Surrogate-model predictions

Within estimated HSE, Pd migration by the interstitial mechanism in Al2O3 (R-3c) (corundum, charge +3) is found to have a migration barrier of 3.26 eV.
Within surrogate HSE, Wᵢ diffusion in monoclinic Ga₂O₃ (gallia) (C2/m, monoclinic) (β-phase, +3 charge state) is found to have a migration barrier of 1.57 eV.
Within ML-estimated r²SCAN, Caᵢ diffusion in hexagonal WSe₂ (tungsten(IV) selenide) (P6₃/mmc, hexagonal) (bulk 2H, +2 charge state) is found to have a migration barrier of 1.48 eV.
Within surrogate HSE, Nᵢ diffusion in tetragonal SnO (stannous oxide) (P4/nmm, tetragonal) (tetragonal, -3 charge state) is found to have a migration barrier of 1.18 eV.
Snᵢ diffusion in cubic CdTe (cadmium(II) telluride) (F4̄3m, cubic) (zinc-blende, +4 charge state) was studied in estimated r²SCAN, where its migration barrier equals 1.27 eV.
Mo migration by the interstitial mechanism in SnO2 (P42/mnm) (rutile, charge +6) was studied in estimated r²SCAN, where its migration barrier equals 1.34 eV.
Within ML-estimated r²SCAN, Fᵢ diffusion in cubic Nb (niobium metal) (Im3̄m, cubic) (bcc) is found to have a migration barrier of 0.74 eV.
Asᵢ diffusion in cubic CaF₂ (calcium difluoride) (Fm3̄m, cubic) (fluorite-type, -1 charge state) was studied in ML-estimated r²SCAN, where its migration barrier equals 0.62 eV.
Arᵢ diffusion in cubic AlAs (aluminium arsenide) (F4̄3m, cubic) (zinc-blende, neutral) was studied in estimated r²SCAN, where its migration barrier equals 1.13 eV.
Moᵢ diffusion in hexagonal GaN (gallium(III) nitride) (P6₃mc, hexagonal) (wurtzite, +1 charge state) was studied in estimated r²SCAN, where its migration barrier equals 1.26 eV.
Pt migration by the interstitial mechanism in GeO2 (P42/mnm) (rutile, charge 0) was studied in ML-r²SCAN, where its migration barrier equals 0.73 eV.
Diffusion of the N(Si)-V(Si) complex in cubic SiC (carborundum) (F4̄3m, cubic) (3C, neutral) was studied in ML-estimated HSE, where its migration barrier equals 6.72 eV.
Within surrogate r²SCAN, Bᵢ diffusion in cubic GaSb (gallium(III) antimonide) (F4̄3m, cubic) (zinc-blende, +3 charge state) is found to have a migration barrier of 0.89 eV.
Within estimated r²SCAN, Brᵢ diffusion in cubic BN (boron nitride) (F4̄3m, cubic) (zinc-blende, +3 charge state) is found to have a migration barrier of 3.56 eV.
Diffusion of the Cu(Zr)-V(Zr) complex in monoclinic ZrO₂ (zirconium oxide) (P2₁/c, monoclinic) (monoclinic, -6 charge state) was studied in ML-HSE, where its migration barrier equals 2.23 eV.
Diffusion of the Zr(B)-V(B) complex in cubic BAs (boron monoarsenide) (F4̄3m, cubic) (zinc-blende, +1 charge state) was studied in ML-estimated r²SCAN, where its migration barrier equals 4.07 eV.